Learned estimates of DFT results for materials that may not exist (not first-principles results):

According to ML-r²SCAN+rVV10, orthorhombic KRb7Te24V8 (space group Pna2_1) has a hole mass (along c) of 2.3 m_e. At the ML-DFT-r2SCAN level, a neutral P vacancy in Hf4GaP (space group I422) (P-rich) shows a unrelaxed formation energy of 4.6 eV. At the ML-DFT-r2SCAN level, cubic Co4Mn (space group Fm-3m) shows a sunlight absorbed by an opaque piece of 34 %. According to ML-DFT-r2SCAN, hexagonal GeNi2Sc (space group P6_3/mmc) has a states at the Fermi level of 0.50 per eV per atom.